Surrogate-model predictions

When migration of interstitial Pd in ZrO2 in P42/nmc (tetragonal, charge +1) is calculated with ML-r2SCAN, the hopping barrier for long-range diffusion is 1.74 eV.

We ran ML-estimated HSE06 on the 1NN complex of Li at an interstitial site with P substituting for Se in sphalerite ZnSe and found that its binding energy for E_F pinned at the valence band's top is 0.13 eV.

We ran ML-predicted HSE06 on Re on Si's site next to Sc on Hf's site in HfSiO4 in I41/amd and found that its binding energy of the pair in charge state -4 is -0.74 eV.

We ran ML-HSE06 on the Li interstitial as a nearest neighbour of the Be-on-Al substitution in α-Al2O3 (remark: shallow levels aren't counted) and found that its thermodynamic +2/+1 level above the valence band is 0.45 eV.

When Sn migration by the interstitial mechanism in AlAs in F-43m (zinc-blende, charge 0) is calculated with ML-estimated HSE06, the rate-limiting migration barrier is 1.09 eV.

We ran ML-estimated r2SCAN on Ta(i)^+2 in SiGe, ordered as zinc blende (the real alloy is random) and found that its energy barrier for diffusion (excluding formation) is 2.13 eV.

When Hf on Sc's site next to La on Sc's site in bixbyite Sc2O3 is calculated with surrogate HSE06, the binding energy with pair and constituents neutral is 0.18 eV.

We ran estimated HSE06 on interstitial Mn next to interstitial O in bixbyite In2O3 (remark: shallow levels aren't counted) and found that its E_C − ε(+4/+3) is 2.4 eV.

We ran surrogate HSE06 on a Ba_Hf substitution paired with interstitial nitrogen in monoclinic HfO2 (remark: shallow levels aren't counted) and found that its thermodynamic 0/-1 level above the valence band is 2.4 eV.

We ran ML-HSE06 on the O_Si-Pd_Si pair in Si-I and found that its binding energy at E_F = the conduction band's bottom is 1.88 eV.

When interstitial Pd diffusion in Si2N2O in Cmc21 (orthorhombic, charge +2) is calculated with estimated r2SCAN, the long-range migration barrier is 0.54 eV.

We ran surrogate HSE06 on Si substituting for Zn in the first coordination shell of F at an interstitial site in wurtzite ZnO in P63mc and found that its binding energy for E_F pinned at the valence band's top is 0.18 eV.